ML-r²SCAN+U predicts that V₄Zn₃Ni₃O₁₆ (P-1) has a formation energy of -2.0 eV per atom.
ML-DFT-r2SCAN gives ZrWRh4Nb2 (P4/mmm) a formation energy of -0.5 eV per atom.
ML-DFT-PBEsol predicts that Hf2ZrAuN (R3m) has a formation energy of -1.0 eV per atom.
ML-DFT-r2SCAN gives HoCr4Zn8 (I4/mmm) a formation energy of -0.1 eV per atom.
ML-DFT-r2SCAN predicts that Ta₃CoNi₂ (I4/m) has a formation energy of -0.2 eV per atom.
ML-r²SCAN+rVV10 gives CsScBr4 (P-1) a formation energy of -2.0 eV per atom.
ML-r²SCAN+rVV10 predicts that K5CoO2S (Amm2) has a formation energy of -1.2 eV per atom.
ML-DFT-r2SCAN predicts that PrGa₁₂Co₉Sb₂Rh₂ (P4/mmm) has a formation energy of -0.3 eV per atom.
ML-r²SCAN+rVV10 predicts that ZrPbIn (P2/m) has a formation energy of -0.3 eV per atom.
ML-r²SCAN+rVV10 gives Cs₆Ga₆W₃S₂₀ (P1) a formation energy of -1.0 eV per atom.
ML-HSEsol predicts that MgAu₂Si₂C₄ (P2₁/c) has a formation energy of 0.0 eV per atom.
ML-DFT-r2SCAN gives MoW₂Ga (Ama2) a formation energy of 0.0 eV per atom.
ML-DFT-r2SCAN gives RaCdF₄ (Cmc2₁) a formation energy of -3.3 eV per atom.
ML-DFT-r2SCAN predicts that MoIr₃ (P4₂/mmc) has a formation energy of -0.3 eV per atom.
ML-r²SCAN+U predicts that Ba2CuPuO6 (I4/m) has a formation energy of -2.6 eV per atom.
ML-DFT-r2SCAN gives SMn2Ni10 (C2) a formation energy of -0.1 eV per atom.
ML-DFT-r2SCAN gives AgAlCl₂F₄ (C2/m) a formation energy of -2.2 eV per atom.
ML-r²SCANh gives TiInBi₂RhSeO₁₁ (P2₁/c) a formation energy of -1.5 eV per atom.
ML-r²SCAN+rVV10 gives Ba3Ni (Cmcm) a formation energy of 0.1 eV per atom.
ML-DFT-r2SCAN predicts that ScPd₉Ga₂ (P4/mmm) has a formation energy of -0.6 eV per atom.
ML-r²SCAN+U predicts that Ca₂VO₃ (C2/m) has a formation energy of -2.9 eV per atom.
ML-optB86b-vdW gives Y4Te7 (P-42m) a formation energy of -1.4 eV per atom.
ML-r²SCANh gives Ac₇GaGe₆O₂₄ (R3) a formation energy of -2.8 eV per atom.
ML-DFT-r2SCAN gives Ba₂ScZn₇ (P-4m2) a formation energy of -0.2 eV per atom.
ML-DFT-r2SCAN gives TlZrO₂F (P2₁/m) a formation energy of -2.9 eV per atom.
ML-DFT-r2SCAN predicts that CoAu₆ (Cmce) has a formation energy of 0.1 eV per atom.
ML-DFT-r2SCAN predicts that Rb₆Sc₄Ru₃Br₂F₂₈ (P1) has a formation energy of -3.1 eV per atom.
ML-DFT-r2SCAN gives Ca₂Ga₇Rh₁₂ (P4/ncc) a formation energy of -0.6 eV per atom.
ML-DFT-r2SCAN predicts that KNiF5 (P21/c) has a formation energy of -2.2 eV per atom.
ML-DFT-r2SCAN gives Ca₂AlGe (Amm2) a formation energy of -0.6 eV per atom.
ML-r²SCAN+U predicts that Co₂CaF₆ (P4₂/mnm) has a formation energy of -3.0 eV per atom.
ML-r²SCAN+rVV10 predicts that LiSrSbS₃ (Pnma) has a formation energy of -1.4 eV per atom.